Calculated results with some random noise added

Q: What does approximate HSE06 give for a single Ta atom replacing Hf as a nearest neighbour of Zr on the Hf sublattice in monoclinic HfO2 [P21/c]?
A: The binding energy (positive if they attract) (Ta_Hf(-1) + Zr_Hf(0) → Ta_Hf–Zr_Hf(-1)) is 0.1 eV.

Task: estimate the approximate HSE06 result for N on O's site next to N on O's site in alpha-quartz SiO2.
Answer: defect-pair binding energy for N_O(-1) + N_O(-1) → N_O–N_O(-2) -0.78 eV